Estimated by a model fitted to DFT

| compound | theory | remark | work of separation [J/m²] |
|---|---|---|---|
| orthorhombic CuSe$_{2}$(010)/cubic ScNiBi(110) interface | surrogate r2SCAN+rVV10 | this method failed a lab check: work of separation | 1.57 |
| cubic LaZn(111)/cubic NbC(100) interface | surrogate r2SCAN+rVV10 | - | 2.1 |
| film of La(001) on LiCl(110) (rock salt structure) | surrogate r2SCAN+rVV10 | this method failed a lab check: a work of adhesion's change between two substrates | 0.46 |
| F-43m BN(110) on R-3m BaTiF6(10-10) | surrogate r2SCAN+rVV10 | - | 0.41 |
| orthorhombic InOF(101)/tetragonal PrOI(001) interface | surrogate r2SCAN+rVV10 | - | 0.36 |
| hexagonal NbN(10$\bar{1}$2)/bct In(110) interface | surrogate r2SCAN+rVV10 | - | 2.66 |
| cubic Fe(110)/hexagonal VB$_{2}$(10$\bar{1}$2) interface | surrogate r2SCAN+rVV10 | - | 4.44 |
| tetragonal Mo$_{3}$B$_{2}$(110)/trigonal BaMg$_{2}$P$_{2}$(10$\bar{1}$1) interface | surrogate r2SCAN+rVV10 | this method failed a lab check: work of separation | 1.99 |
| cubic AuZn(100)/monoclinic NbTe$_{2}$(10$\bar{1}$) interface | surrogate r2SCAN+rVV10 | - | 0.74 |
| Pnma BaBr2(100) on Fd-3m Ge(111) | surrogate r2SCAN+rVV10 | - | 0.56 |
| P63/mmc CrSb(0001) on Pmmn CuTe(001) | surrogate r2SCAN+rVV10 | - | 1.39 |
| hexagonal BaAg$_{5}$(10$\bar{1}$0)/rhombohedral RbLuS$_{2}$(10$\bar{1}$4) interface | surrogate r2SCAN+rVV10 | this method failed a lab check: work of separation | 0.62 |
| cubic Nb$_{3}$Sn(100)/face-centered cubic Al(100) interface | surrogate r2SCAN+rVV10 | - | 3.4 |
| orthorhombic V$_{6}$Si$_{5}$(110)/hexagonal MnAs(10$\bar{1}$0) interface | surrogate r2SCAN+rVV10 | - | 2.43 |
| cubic NdB$_{6}$(111)/trigonal Sc$_{2}$C(0001) interface | surrogate r2SCAN+rVV10 | - | 2.76 |
| trigonal Ta$_{2}$C(01$\bar{1}$1)/hexagonal Ti(10$\bar{1}$1) interface | surrogate r2SCAN+rVV10 | - | 4.52 |
| P-3m1 SiTe2(0001) on P63/mmc Mg(10-10) | surrogate r2SCAN+rVV10 | - | 1.16 |
| rhombohedral Ni$_{3}$Se$_{2}$(10$\bar{1}$1)/tetragonal Ba$_{3}$TiS$_{5}$(001) interface | surrogate r2SCAN+rVV10 | this method failed a lab check: work of separation | 0.86 |
| cubic Li$_{2}$AgSb(110)/tetragonal SnO$_{2}$(100) interface | surrogate r2SCAN+rVV10 | - | 1.47 |
| Fm-3m Pd(100) on Fd-3m MgCu2(100) | surrogate r2SCAN+rVV10 | - | 3.56 |
| Fm-3m Cu(110) on Pm-3n Nb3Sn(100) | surrogate r2SCAN+rVV10 | - | 3.54 |
| orthorhombic RuB$_{2}$(001)/orthorhombic MoGe$_{2}$(001) interface | surrogate r2SCAN+rVV10 | - | 3.96 |
| rhombohedral Ti$_{8}$C$_{5}$(01$\bar{1}$2)/hexagonal TiB$_{2}$(10$\bar{1}$2) interface | surrogate r2SCAN+rVV10 | - | 4.24 |
| Fm-3m Co2FeAl(110) on Fm-3m Ag(111) | surrogate r2SCAN+rVV10 | - | 2.82 |
| P63/mmc AuSn(10-10) on Fm-3m LaTe(100) | surrogate r2SCAN+rVV10 | - | 1.18 |
| tetragonal TiGa$_{3}$(101)/CsCl-type TiRe(100) interface | surrogate r2SCAN+rVV10 | - | 4.89 |
| P4/mmm TaRu(111) on Pnma La2TiO5(001) | surrogate r2SCAN+rVV10 | this method failed a lab check: work of separation | 2.71 |
| fcc Cu(111)/trigonal BaMg$_{2}$Sb$_{2}$(0001) interface | surrogate r2SCAN+rVV10 | this method failed a lab check: work of separation | 1.47 |
| tetragonal Sn(110)/cubic SrCl$_{2}$(111) interface | surrogate r2SCAN+rVV10 | this method failed a lab check: work of separation | 0.28 |
| film of Pt$_{3}$Sn(111) on MgSiN$_{2}$(100) (β-NaFeO2 structure) | surrogate r2SCAN+rVV10 | this method failed its lab check | 2.17 |
| cubic MgPd(111)/TiSi$_{2}$(021) [Cmcm] interface | surrogate r2SCAN+rVV10 | - | 3.03 |
| inverse perovskite Ti$_{3}$AlN(100)/D03 Fe$_{3}$Si(110) interface | surrogate r2SCAN+rVV10 | - | 3.69 |